Estimated by a model fitted to DFT

With estimated r2SCAN+rVV10, we obtain for NdCd (110)/Ni5Ge3 (100) a work of separation of 3.01 J/m².